Machine-learning estimates, not calculations

Br on O's site next to Ta on Zr's site in HfZrO4 [Pc] (an ordered alloy) was studied in estimated DFT-HSE06, where its binding energy E_b for neutral defects (energy released on pairing) equals 0.71 eV. Ga interstitial migration in TiO2 [P42/mnm] (rutile, q = +1) was studied in surrogate DFT-r2SCAN, where its migration barrier equals 0.78 eV. A Si vacancy complexed with H in an interstitial position in alpha-quartz SiO2 was studied in ML-DFT-HSE06 (remark: shallow levels aren't counted), where its (+/0) level relative to the valence band maximum equals 2.2 eV. Within estimated DFT-HSE06, As on Al's site next to interstitial Be in theta-Al2O3 [C2/m] is found to have a binding energy E_b for neutral defects (energy released on pairing) of 2.23 eV. The Ba–vacancy pair moving on the Si sublattice in SiC [P63mc] (4H, q = +2) was studied in surrogate DFT-HSE06, where its migration barrier equals 5.28 eV. Within surrogate DFT-HSE06, Cd on In's site next to interstitial N in CuAu-I ordered InGaAs2 [P-4m2] (an ordered alloy) is found to have a binding energy E_b for n-type limit, E_F = E_c (energy released on pairing) of 0.12 eV. A B substitutional on Si complexed with a Sn substitutional on Si in β-Si3N4 was studied in estimated DFT-HSE06 (remark: shallow levels aren't counted), where its (0/-) level relative to the valence band maximum equals 0.9 eV. A S substitutional on O complexed with a Sr substitutional on Ga in monoclinic Ga2O3 was studied in ML-predicted DFT-HSE06, where its binding energy E_b for (S_O-Sr_Ga)³⁺ formed from S_O⁴⁺ + Sr_Ga⁻ (energy released on pairing) equals 2.11 eV. Zr migration by the interstitial mechanism in Cu2O [Pn-3m] (cuprite, charge 0) was studied in ML-DFT-HSE06, where its migration barrier equals 0.72 eV. The Al–vacancy pair moving on the Zn sublattice in ZnS [F-43m] (zinc-blende, q = -1) was studied in ML-DFT-r2SCAN, where its migration barrier equals 1.63 eV. Within estimated DFT-HSE06, a Lu substitutional on Ga complexed with a Re substitutional on Ga in zincblende GaSb is found to have a binding energy E_b for (Lu_Ga-Re_Ga)⁰ formed from Lu_Ga⁰ + Re_Ga⁰ (energy released on pairing) of 0.14 eV. Br interstitial migration in BeO [P63mc] (wurtzite, q = +1) was studied in ML-DFT-r2SCAN, where its migration barrier equals 1.89 eV.